Neural-network predictions for materials that may not exist:

[ML-r2SCAN] amorphous Al51Si38V11 oxynitride with 32% N (remark: a learned potential made the glass): formation energy = -2.3 eV/atom
[ML-r2SCAN+D3] glassy Ga0.1Te0.23S0.67 (remark: a learned potential made the glass): formation energy = -0.1 eV/atom
[ML-r2SCAN] glassy Al0.89Mg0.11O1.445 (remark: a learned potential made the glass): formation energy = -3.1 eV/atom
[ML-r2SCAN] SiO2-La2O3-Y2O3 glass (molar ratio 88.3:8.4:3.4) (remark: a learned potential made the glass): formation energy = -3.1 eV/atom
[ML-r2SCAN+D3] glassy Ge0.24Sb0.28Te0.48 (remark: a learned potential made the glass): formation energy = 0.0 eV/atom
[ML-r2SCAN+D3] glassy Ga0.05Si0.05Te0.9 (remark: a learned potential made the glass): formation energy = 0.1 eV/atom
[ML-r2SCAN] glassy Sr0.57Y0.28Ta0.15O1.365 (remark: a learned potential made the glass): formation energy = -3.1 eV/atom
[ML-r2SCAN+D3] glassy Ge0.1As0.48Se0.42 (remark: a learned potential made the glass): formation energy = 0.0 eV/atom
[ML-r2SCAN] amorphous Si52Al34Ti14 oxynitride with 6% N (remark: a learned potential made the glass): formation energy = -2.9 eV/atom
[ML-r2SCAN] amorphous Si69Al25Sr6 oxynitride with 40% N (remark: a learned potential made the glass): formation energy = -2.2 eV/atom
[ML-r2SCAN+D3] amorphous Lu12As13Se50Te25 (remark: a learned potential made the glass): formation energy = -0.2 eV/atom
[ML-r2SCAN] glassy Mg0.58Al0.31Si0.11O1.265 (remark: a learned potential made the glass): formation energy = -2.9 eV/atom